{"compound": "BiZrO4", "space_group": "C2", "method": "ML-r2SCAN shifted to the HSE06 gap", "Abbe number": 11}
{"compound": "Y12Al2Ga36Pt", "space_group": "P21/m", "method": "ML-r2SCAN", "net magnetization [μ_B/atom]": 0.00}